Within ML-r²SCAN shifted to the HSE06 gap, Rb2HgTe2As2 (#113) is found to have an estimated onset above band gap of 0.156 eV.